Properties predicted by machine learning for possibly hypothetical materials (not calculations):

crystal & symmetry & case & method & remark & result \\
\hline
Cd$_2$LiO$_{12}$Sr$_2$V$_3$ & No. 142 & - & ML-r2SCAN meta-GGA & - & shear modulus 39.5 GPa \\
Nb2Co2GaBi & I-42d & - & ML-r2SCAN meta-GGA & - & electronic permittivity 23.6 \\
amorphous Sb34Sn22Se37S7 & - & - & ML-HSE06 hybrid DFT & a learned potential made the glass & estimated gap without tail states 1.50 eV \\
amorphous As70Ti11Sn10Zr9 oxide & - & - & ML-r2SCAN meta-GGA & a learned potential made the glass & static dielectric constant 10.5 \\
43.9Ga$_2$O$_3$–56.1HfO$_2$ glass (mol%) & - & - & ML-r2SCAN+rVV10 & a learned potential made the glass & Young's modulus 125 GPa \\
KCdCl3 & Pnma & interstitial Cl & ML-HSE06 hybrid DFT & further charges may be stable & transition level above valence band (+1/0) 1.97 eV \\
GaAl4P5 & Imm2 & Ca on Ga's site & ML-r2SCAN with HSE06 band edges & further charges may be stable & transition level above valence band (0/-1) 0.46 eV \\
Cu$_2$F$_8$Zr & No. 23 & F$_{\mathrm{Cu}}$ & ML-DD-RSH-CAM & further charges may be stable & transition level above valence band (+1/0) 3.26 eV \\